Values estimated by a neural network for materials that may not exist (not calculations):

Q: What does ML-r2SCAN give for W3Re on amorphous HfO2 with 2 O/nm² between them (remark: a learned potential made the glass; this method failed a lab check)?
A: The Φ_m,eff is 4.10 eV.

Q: What does ML-HSE06 give for La₂Mn₂As₃PO₁₆ (100) in #5 (from the bulk band edges)?
A: The ionisation energy is 8.67 eV.

Q: What does ML-r2SCAN+rVV10 give for 2L-ZrSiI (remark: this method failed a lab check)?
A: The separation work is 0.325 J m-2.

Q: What does ML-r2SCAN+rVV10 with HSE06 band edges give for the NbC (100)/ZnSb₂O₆ (101) contact (remark: this method failed a lab check)?
A: The electron injection barrier is -0.23 eV.